Predictions of a model fitted to DFT for known or invented materials (not first-principles results):

Task: estimate the ML-DFT (r2SCAN) result for SrMgTi3Si3B2 (#129).
Answer: incompressibility 97 GPa

Q: What does ML-DFT (r2SCAN) give for TaTi3CuRu2 (#188)?
A: The incompressibility is 192 GPa.

Task: estimate the ML-DFT (r2SCAN) result for BaFeIn4 (#51).
Answer: incompressibility 43.6 GPa

Task: estimate the ML-r2SCAN+D4 result for Cu2WSe7 (#121).
Answer: incompressibility 20.6 GPa